Estimates for ideal, clean interfaces

| compound | method | work of separation [J m⁻²] |
|---|---|---|
| Cr3Si(111) [Pm-3n]/TiSi(001) [Pnma] | ML-estimated r2SCAN+rVV10 | 4.48 |